Estimates for ideal, clean interfaces

{"formula": "P4/mmm TiAl(001) on P-31m Ta2N(11-2-1)", "xc": "ML-predicted r²SCAN+rVV10", "ideal work of separation (W_sep) [J m⁻²]": 5}